| compound | symmetry | case | theory | E_vac − E_VBM [eV] |
|---|---|---|---|---|
| Cs2SnI2Cl4 | I4/mmm | (112) surface, from the bulk band edges | ML-r2SCAN+rVV10 | 6.49 |
| MgSO3·6H2O(10-11) | R3 | from the bulk band edges | ML-DFT-HSE06 | 7.27 |
| K2Ni(SbO3)4 | P-1 | (01-1) surface, from the bulk band edges | ML-DFT-HSE06 | 7.21 |
| CuTi2O2(PO4)2 | P21/c | (010) surface, from the bulk band edges | ML-DFT-r2SCAN | 7.20 |